A fitted model's guesses for real and hypothetical materials (not simulated directly).

At the ML-r²SCAN level, ZnIn2Sn (space group P4/mmm) shows a product of bulk resistivity and mean free path (ρ0λ) along the optimal axis of 7.3 ×10⁻¹⁶ Ω m².